Predictions of a model fitted to DFT for known or invented materials (not first-principles results).

Calculations on a Sc$_5$Pd$_4$Ge$_6$(012) slab [Immm, orthorhombic] with ML-r2SCAN+rVV10 yield a surface energy of 1.64 J/m².
Calculations on the (213) surface of Tl4SeBr2 [I-42d] with ML-r2SCAN+rVV10 yield a surface energy of 0.30 J/m².